Properties predicted by machine learning.

C14H14N2 in P-1
functional: ML-r2SCAN meta-GGA
electron effective mass: 3.9 m_e

CsCuHfSe3 in P21/m
functional: ML-r2SCAN meta-GGA
mean lattice thermal conductivity with one isotope of each element at 300 K by the Boltzmann equation in r2SCAN: 1.33 W/(m K)

Ga2Hg3Se6 in R3, at 300 kelvin
functional: ML-r2SCAN+rVV10
isotopically pure lattice thermal conductivity: 0.50 W/(m K)

Fr3Cs2NaTl9SbCl18 in C2/c
functional: ML-r2SCAN+rVV10
hole mass: 2.85 m_e